crystal  symmetry  theory  result
AlNi2Rh intermetallic  P4/mmm, #123  ML-r2SCAN  absolute spin polarisation at the Fermi level 40 %
potassium rubidium iron fluoride (K2RbFeF6)  Fm-3m, #225  ML-r²SCAN+U and HSE06  wavenumber of the most intense infrared band 509 cm^-1
Co3S2N4  Pa-3, #205  ML-r2SCAN  Debye temperature θD 627 K
ordered HfSb0.5As0.5  R3m, #160  ML-r²SCAN+rVV10  44 component of the elastic stiffness tensor in Voigt notation 99 GPa